These calculated values have been blurred a little, so none is exact.

The predicted E(solute at interface) − E(solute in bulk In0.5Ga0.5P) for Si substituting for Al, Ga or In at the In0.5Al0.5P/In0.5Ga0.5P(001) interface (0.78×10¹⁴ per cm²), using approximate r2SCAN meta-GGA, is about 0.05 eV.
The short answer is that the approximate HSE06 hybrid DFT interfacial segregation energy (Ge bulk reference) for Be in place of Ge at the interface of GaAs on Ge(001) (1.55×10¹⁴ per cm²) is -0.65 eV.
Approximate HSE06 hybrid DFT | Si0.5Ge0.5 on Ge(001) with a substitutional C impurity (Ge or Si site) at the interface (1.55×10¹⁴ per cm²) (remark: the alloy is an ordered stand-in) | E(solute at interface) − E(solute in bulk Si0.5Ge0.5) | 0.02 eV
Approximate r2SCAN meta-GGA | Cd incorporated on Al or Ga sites at the Al0.5Ga0.5As/GaAs(001) heterojunction interface (1.56×10¹⁴ per cm²) | E(solute at interface) − E(solute in bulk Al0.5Ga0.5As) | -0.08 eV
